ML estimates for real and hypothetical materials (not simulated directly):

Pnma InSbS3(001) on R3c ZnSnO3(11-20) / ML-r2SCAN+rVV10 with HSE06 band edges / band offset VBM(InSbS$_3$) − VBM(ZnSnO$_3$): 1.76 eV
SnO(001) with an AgCl(100) overlayer / ML-r2SCAN+rVV10 with HSE06 band edges / band offset VBM(AgCl) − VBM(SnO): -1.05 eV
Rb$_2$HgO$_2$(001) with a 6H SiC(0001)B overlayer, fit 2 / ML-r2SCAN+rVV10 with HSE06 band edges / band offset VBM(SiC) − VBM(Rb$_2$HgO$_2$): 1.83 eV
t-HfO$_2$(101) with a RbAu(110) overlayer / ML-r2SCAN+rVV10 with HSE06 band edges / band offset VBM(RbAu) − VBM(HfO$_2$): 3.45 eV